ML-r2SCAN+rVV10 predicts that orthorhombic PtSn$_3$PaRbSe$_9$ in Cmcm, orthorhombic has a cohesive energy per atom of 4.00 eV atom⁻¹.
ML-r2SCAN gives tetragonal Ni$_6$HfSi in P4/mmm, tetragonal a cohesive energy per atom of 5.31 eV atom⁻¹.